Surrogate-model predictions for real and hypothetical materials (not simulated directly)

With ML-r²SCAN, we obtain for amorphous Si59Y36Ti5 oxynitride with 28% N (remark: a learned potential made the glass) an energy of formation of -2.69 eV atom⁻¹.
Calculations on amorphous Mn52La35Si13 oxide with ML-r²SCAN (remark: a learned potential made the glass) yield an energy of formation of -2.49 eV atom⁻¹.
Calculations on glassy (GeO2)0.556(SrO)0.374(Y2O3)0.07 with ML-r²SCAN (remark: a learned potential made the glass) yield an energy of formation of -2.71 eV atom⁻¹.
With ML-r²SCAN, we obtain for glassy Ga0.76Al0.13Y0.11O1.369N0.087 (remark: a learned potential made the glass) an energy of formation of -2.42 eV atom⁻¹.
Calculations on glassy Mg14Ga11Ge21As54 (at.%) with ML-r2SCAN+D3 (remark: a learned potential made the glass) yield an energy of formation of -0.44 eV atom⁻¹.
With ML-r²SCAN, we obtain for glassy (Al2O3)0.472(SiO2)0.4(La2O3)0.128 (remark: a learned potential made the glass) an energy of formation of -3.19 eV atom⁻¹.
Calculations on amorphous Si64La28Ti4Sr4 oxide with ML-r²SCAN (remark: a learned potential made the glass) yield an energy of formation of -3.19 eV atom⁻¹.
With ML-r²SCAN, we obtain for amorphous Si93Ti7 oxynitride with 5% N (remark: a learned potential made the glass) an energy of formation of -2.82 eV atom⁻¹.
With ML-r²SCAN, we obtain for amorphous Se57La43 oxynitride with 8% N (remark: a learned potential made the glass) an energy of formation of -2.31 eV atom⁻¹.
Calculations on amorphous Ga93Mg7 oxide with ML-r²SCAN (remark: a learned potential made the glass) yield an energy of formation of -2.27 eV atom⁻¹.
Calculations on glassy (SiO2)0.919(Ta2O5)0.081 with ML-r²SCAN (remark: a learned potential made the glass) yield an energy of formation of -2.93 eV atom⁻¹.
With ML-r2SCAN+D3, we obtain for glassy Ga2Ge9Si7Se82 (at.%) (remark: a learned potential made the glass) an energy of formation of -0.12 eV atom⁻¹.
Calculations on glassy (Al2O3)0.471(SiO2)0.456(MgO)0.074 with ML-r²SCAN (remark: a learned potential made the glass) yield an energy of formation of -3.04 eV atom⁻¹.
With ML-r²SCAN, we obtain for glassy (SiO2)0.479(TiO2)0.323(La2O3)0.156(Al2O3)0.042 (remark: a learned potential made the glass) an energy of formation of -3.22 eV atom⁻¹.
Calculations on amorphous Sb19As18Ge12S34Se17 with ML-r2SCAN+D3 (remark: a learned potential made the glass) yield an energy of formation of -0.14 eV atom⁻¹.
With ML-r²SCAN, we obtain for glassy Si0.72Y0.19Ta0.09O1.058N0.595 (remark: a learned potential made the glass) an energy of formation of -2.33 eV atom⁻¹.